Predictions of a model fitted to DFT.

According to an ML model of the study of adsorption in HSE06 (starting from r2SCAN's structures), the (001) surface of WO3 in P21/c has a hybrid-DFT (HSE06) adsorption energy for *H of -0.53 eV. At the ML-RPBE level, WCr2Hf3SrBa2O18(10-10) surface in R3 shows a RPBE-calculated hydrogen adsorption energy ΔE_H* of -1.32 eV. At the ML-BEEF-vdW, on RPBE's structures level, Mn3Ge(211) surface in I4/mmm shows a ΔE_ads of N* (DFT, BEEF-vdW) of -1.05 eV. According to ML-RPBE, Ag5Ti2Zr(02-21) surface in P3 has a RPBE-calculated hydrogen adsorption energy ΔE_H* of -0.58 eV.